Estimates for ideal, clean interfaces

- rock-salt KF(100) on top of cubic SrN2O6(100): ML-predicted r²SCAN+rVV10 work of separation 0.22 J m⁻²
- Fm-3m Yb(111) on Fm-3m RbBr(100): ML-predicted r²SCAN+rVV10 (remark: this method failed a lab check: work of separation) work of separation 0.28 J m⁻²
- cubic V3Sb(110) on top of orthorhombic LaYO3(001): ML-predicted r²SCAN+rVV10 (remark: this method failed a lab check: work of separation) work of separation 2.45 J m⁻²
- Hf(0001)–YSi(111) interface: ML-predicted r²SCAN+rVV10 (remark: this method has passed no lab check, and failed one on pairs that react) work of separation 2.76 J m⁻²
- Fm-3m TbTe(100) on P63cm YInO3(10-10): ML-predicted r²SCAN+rVV10 (remark: this method failed a lab check: work of separation) work of separation 1.38 J m⁻²
- orthorhombic YCuS2(001) on top of rhombohedral NaInSe2(10-11): ML-predicted r²SCAN+rVV10 work of separation 0.48 J m⁻²
- Pa-3 PdSb2(100) on Fm-3m KBr(100): ML-predicted r²SCAN+rVV10 (remark: this method failed a lab check: work of separation) work of separation 0.26 J m⁻²
- Fm-3m ScSb(100) on F-43m ThNiSn(100): ML-predicted r²SCAN+rVV10 (remark: this method failed a lab check: work of separation) work of separation 1.58 J m⁻²
- Fm-3m Ag(111) on Fm-3m LaMg3(110): ML-predicted r²SCAN+rVV10 work of separation 2.01 J m⁻²
- CsCl-type PrCd(100) on top of trigonal CaI2(0001): ML-predicted r²SCAN+rVV10 (remark: this method failed a lab check: work of separation) work of separation 0.32 J m⁻²
- cubic YB6(110) on top of tetragonal Sr2Nb5O9(001): ML-predicted r²SCAN+rVV10 work of separation 1.67 J m⁻²
- cubic NiMnSb(100) on top of orthorhombic BiInO3(110): ML-predicted r²SCAN+rVV10 (remark: this method failed a lab check: work of separation) work of separation 1.86 J m⁻²